At the ML-HSE06 with spin–orbit coupling level, a Si0.6875Ge0.25Sn0.0625/Si0.8125Ge0.15625Sn0.03125 heterostructure, strained to GaAs (001) (remark: this method failed a lab check) shows a valence band offset Ev(Si0.6875Ge0.25Sn0.0625) − Ev(Si0.8125Ge0.15625Sn0.03125) of 0.08 eV.
At the ML-r2SCAN level, the dysprosium hafnium sulfide Dy2HfS5 (space group Pnma) shows a clamped-ion permittivity ε∞ computed with the r2SCAN functional of 7.96.
According to ML-r2SCAN, Nb3Mn8Si (space group P3m1) has a formation energy per atom of -0.07 eV/atom.
At the ML-r2SCAN+rVV10 with HSE06 band edges level, a cubic BeS (110)/rhombohedral Sr3P2O8 (01-12) junction shows a valence band offset Ev(BeS) − Ev(Sr3P2O8) of 2.06 eV.
According to ML-r2SCAN, rock-salt BP(110) surface has a work function φ of 5.04 eV.
At the ML-r2SCAN on a learned potential's paths level, C migration by the vacancy mechanism in Ti3TlC2 (space group P63/mmc) (path: the easiest) shows a diffusion barrier of 3.73 eV.
According to ML-r2SCAN with HSE06 band edges, the point defect Ba_i in barium thulium hafnium sulfide BaTm2HfS6 (space group P21/c) (in the growth that favours it most) (remark: further charges may be stable) has a midgap formation energy of 2.62 eV.
According to ML-r2SCAN, the strontium magnesium fluoride Sr2Mg3F10 (space group C2/m) has an effective mass (holes) of 14.0 m0.
According to ML-r2SCAN+rVV10, the tetragonal Ba3SiO5 (110)/tetragonal Nb21S8 (100) interface (remark: this method failed a lab check) has an ideal work of separation (W_sep) of 1.81 J m-2.
According to ML-r2SCAN, the Ni3Hf/HfO2 interface (remark: a learned potential made the glass) has an unrelaxed work of adhesion of 2.79 J m-2.
At the ML-r2SCAN level, the chromium copper telluride CrCuTe4 (space group R3) shows a shear modulus G of 20.2 GPa.
At the ML-r2SCAN+rVV10 with HSE06 band edges level, the monolayer MoSSe (Se side down)/RhTe2 interface (remark: this method failed a lab check) shows a barrier height ΦBn of 1.19 eV.
According to ML-r2SCAN, the (11-23) surface of Hf-Co-Ga compound HfCo2Ga5 (space group R-3m) has a work function φ of 4.40 eV.
According to ML-r2SCAN+rVV10, the monoclinic BiSe2 (100)/cubic CaTe (100) interface (remark: this method failed a lab check) has an ideal work of separation (W_sep) of 0.52 J m-2.
At the ML-r2SCAN level, a neutral Cu vacancy in CsCu2VS4 (space group Ama2) (Cu-rich) shows a formation enthalpy of 1.47 eV.
At the ML-r2SCAN level, the (101) surface of Mg-V-Ru compound MgV2Ru3 (space group P4/mmm) shows a Cl adsorption energy (r2SCAN) of -2.40 eV.